Surrogate-model predictions

Fm-3m SrO(100) on I41/a CaMoO4(101) by estimated r2SCAN+rVV10 → work of separation 0.7 J/m²
TaSi2(10-10) covered by As(0001) by estimated r2SCAN+rVV10 → work of separation 1.5 J/m²
Fm-3m Au(111) on I41/a ZrGeO4(001) by estimated r2SCAN+rVV10 (remark: this method failed a lab check: work of separation) → work of separation 0.6 J/m²
Na(110) bonded to TiC(001) (rock salt type) by estimated r2SCAN+rVV10 (remark: this method has passed no lab check, and failed one on pairs that react) → work of separation 0.9 J/m²
P6/mmm TaB2(0001) on P63/mcm Hf5Al3N(0001) by estimated r2SCAN+rVV10 → work of separation 4.9 J/m²
Pm-3m ScF3(110) on Fd-3m Lu2Ti2O7(110) by estimated r2SCAN+rVV10 → work of separation 1 J/m²
Pm-3m TiRu(111) on Im-3m W(110) by estimated r2SCAN+rVV10 → work of separation 5 J/m²
NbSb2(10-1) covered by SrPd2(111) by estimated r2SCAN+rVV10 → work of separation 1.8 J/m²
Ta5Si3(101) covered by Re(0001) by estimated r2SCAN+rVV10 → work of separation 5.2 J/m²
SrTe(100) covered by V2AlC(0001) by estimated r2SCAN+rVV10 (remark: this method failed a lab check: work of separation) → work of separation 1.3 J/m²
TaAs(103) covered by Ag(111) by estimated r2SCAN+rVV10 → work of separation 1.6 J/m²
Fe3Al2Si4(010) covered by Ru(0001) by estimated r2SCAN+rVV10 → work of separation 4.3 J/m²
Ag4SiO4(111) covered by Mg3Sb2(10-11) by estimated r2SCAN+rVV10 → work of separation 1.5 J/m²
AgScSe2(0001) covered by MoSe2(0001) by estimated r2SCAN+rVV10 → work of separation 0.6 J/m²
MgF2(110) covered by HfS2(0001) by estimated r2SCAN+rVV10 → work of separation 0.2 J/m²
Ba2ZrS4(001) covered by Ca2Al2O5(010) by estimated r2SCAN+rVV10 → work of separation 1 J/m²
tetragonal YSi2(103) covered by TiIr3(100) by estimated r2SCAN+rVV10 → work of separation 5.6 J/m²
BaZrO3(100) covered by LaMg2(100) by estimated r2SCAN+rVV10 (remark: this method failed a lab check: work of separation) → work of separation 1.8 J/m²
Ag(110) covered by ScGe(010) by estimated r2SCAN+rVV10 → work of separation 2.1 J/m²
K2PdCl6(100) covered by CdTe(110) by estimated r2SCAN+rVV10 → work of separation 0.3 J/m²
MgTe(11-20) covered by Rb2HgO2(101) by estimated r2SCAN+rVV10 → work of separation 0.6 J/m²
MgBr2(0001) covered by Au2O3(100) by estimated r2SCAN+rVV10 → work of separation 0.3 J/m²
Cmcm Y3Ge4(001) on P63/mmc Ti(10-10) by estimated r2SCAN+rVV10 → work of separation 3 J/m²
Pbam Y4C5(010) on P63/mmc Li3As(0001) by estimated r2SCAN+rVV10 (remark: this method failed a lab check: work of separation) → work of separation 1.6 J/m²